Machine-learning estimates, not calculations

{"formula": "InGaZnO4", "sg": "P2/m", "case": "vacancy on the O site paired with a Cr interstitial, an ordered alloy", "xc": "ML-estimated HSE06", "binding energy associated with v_O(+2) + Cr_i(+3) → v_O–Cr_i(+5) [eV]": -1.27}
{"formula": "alpha-Ge", "case": "Cu_Ge substitutional defect immediately neighbouring O on the Ge sublattice", "xc": "surrogate HSE06", "remark": "shallow levels aren't counted", "transition level above valence band (+1/-1) [eV]": 0.14}
{"formula": "3C-SiC", "sg": "F-43m", "case": "F on C's site next to S on C's site", "xc": "surrogate HSE06", "binding energy (positive if they attract) (F_C(+1) + S_C(+2) + 2 e⁻ → F_C–S_C(+1)) [eV]": 0.86}
{"formula": "SiGe", "case": "Cr_i, q = 0, ordered zinc-blende", "xc": "surrogate HSE06", "migration energy [eV]": 0.82}